Crystal & Space group & System & Method & Remark & Result \\
\hline
amorphous 80.8HfO$_2$·15.5SiO$_2$·3.6La$_2$O$_3$ & - & - & ML-r2SCAN+rVV10 & a learned potential made the glass & E 129 GPa \\
Nb$_{10}$In$_6$C (10$\bar{1}$0) & P$\bar{3}$1m, No. 162 & - & ML-DFT (r2SCAN) & - & E$_{surf}$ 1.68 J m-2 \\
Y5In2Pt3 & R-3m & (10-11) surface & ML-DFT (r2SCAN) & - & work function φ 3.28 eV \\
RaCO3 & R-3m & C vacancy, in the growth that favours it most & ML-r2SCAN with HSE06 band edges & further charges may be stable & energy of defect formation with the Fermi level at the gap centre 2.44 eV \\